Estimates for ideal, clean interfaces

[surrogate r2SCAN+rVV10] orthorhombic NbB(001)/AuCu3-type TmIn3(111) interface: work of separation = 2.74 J/m²
[surrogate r2SCAN+rVV10] rhombohedral RbLaO2(10-14)/orthorhombic Ag2BaSnSe4(001) interface: work of separation = 0.47 J/m²
[surrogate r2SCAN+rVV10] orthorhombic V6Si5(011)/tetragonal Sn(101) interface: work of separation = 2.08 J/m²
[surrogate r2SCAN+rVV10] B20 PdGa(110)/β-Mn-type Mo3Al2C(110) interface: work of separation = 3.59 J/m²
[surrogate r2SCAN+rVV10] orthorhombic RuGa2(010)/phase III KNO3(11-20) interface: work of separation = 0.53 J/m²
[surrogate r2SCAN+rVV10] hexagonal Hf(0001)/tetragonal Ca4As2O(001) interface (remark: this method failed a lab check: work of separation): work of separation = 1.39 J/m²
[surrogate r2SCAN+rVV10] tetragonal HfSiS(001)/tetragonal Nb3Si2(100) interface: work of separation = 1.99 J/m²
[surrogate r2SCAN+rVV10] CoAl(110)/Bi2O3(−101) (bismite structure) stack (remark: this method failed a lab check: a work of adhesion's change between two substrates): work of separation = 1.46 J/m²
[surrogate r2SCAN+rVV10] tetragonal BaS3(100)/rhombohedral KLaTe2(0001) interface: work of separation = 0.28 J/m²
[surrogate r2SCAN+rVV10] P6222 NbSi2(0001) on P41212 SiO2(101) (remark: this method failed a lab check: work of separation): work of separation = 2.23 J/m²
[surrogate r2SCAN+rVV10] Pm-3m FeRh(100) on P21/m ZrSe3(001) (remark: this method failed a lab check: work of separation): work of separation = 2.14 J/m²
[surrogate r2SCAN+rVV10] tetragonal KInTe2(100)/rhombohedral RbLaS2(0001) interface: work of separation = 0.21 J/m²
[surrogate r2SCAN+rVV10] cubic LaPt2(110)/cubic CaF2(110) interface (remark: this method failed a lab check: work of separation): work of separation = 1.19 J/m²
[surrogate r2SCAN+rVV10] cuprite Cu2O(110)/monoclinic SrBi2O4(100) interface: work of separation = 0.91 J/m²
[surrogate r2SCAN+rVV10] orthorhombic CaSO4(001)/tetragonal NiF2(100) interface: work of separation = 0.61 J/m²
[surrogate r2SCAN+rVV10] cubic CaO(100)/eulytite-type Bi4Ge3O12(100) interface: work of separation = 0.74 J/m²